Calculated results with some random noise added

| formula | symmetry | case | functional | remark | result |
|---|---|---|---|---|---|
| α-Al2O3 | - | nearest-neighbor Hf_Al–F_O pair | approximate HSE | - | (0/−1) charge transition level above the VBM 6.34 eV |
| polar orthorhombic HfO2 | Pca2_1, no. 29 | diffusion of the Nb_Hf-V_Hf complex, triply negative | approximate HSE | The r2SCAN search in the smaller supercell gave a path whose top lies 0.3 eV above this path's highest saddle in that same cell | migration barrier along [0 0 1] 2.84 eV |
| AlN | - | nearest-neighbor N_i–B_Al pair | approximate HSE | - | (+1/0) charge transition level above the VBM 1.68 eV |
| 4H-SiC | - | nearest-neighbor Ti_Si–Ga_Si pair | approximate HSE | - | (0/−1) charge transition level above the VBM 0.17 eV |